A fitted model's guesses.

compound & symmetry & functional & Fermi-surface rms average of v$_{F}$ [×10⁵ m/s] \\
\hline
Mg3Ti2Zn2TcRh & P2/m & ML-DFT-r2SCAN & 3.16 \\
LiAg$_{3}$Sn$_{2}$Ge$_{8}$Sb$_{2}$ & Imm2, no. 44 & ML-r2SCAN+rVV10 & 4.78 \\